Estimated by a model fitted to DFT

film of cubic SrHg(110) on tetragonal In(101) | ML-r²SCAN+rVV10 | ideal work of separation (W_sep): 1.32 J m⁻²
film of cubic K3AuO(110) on cubic Dy2O3(110) | ML-r²SCAN+rVV10 | ideal work of separation (W_sep): 0.99 J m⁻²